Q: What does ML-HSE06 with spin–orbit coupling give for ZnSe0.125Te0.875/GaAs0.125Sb0.875 on InAs(001) (remark: this method failed a lab check)?
A: The valence band offset ΔE$_{v}$ (positive if lower in GaAs$_{0.125}$Sb$_{0.875}$) is -0.7 eV.

Task: estimate the ML-r²SCAN, quasi-harmonic to first order result for BaTiN2 in P-62c.
Answer: average linear CTE at 300 K (r2SCAN) 8 ppm/°C